Surrogate-model predictions

## Si2N2O (space group Cmc21), complex of the Be_Si substitutional defect and Cl at a site normally held by O at nearest-neighbour separation
surrogate HSE06 results
binding energy, neutral complex from neutral partners: 6.35 eV